Compound	Space group	Method	Predicted band gap with spin-orbit coupling [eV]
SnBO3	P21/c	ML-r2SCAN+rVV10	3.21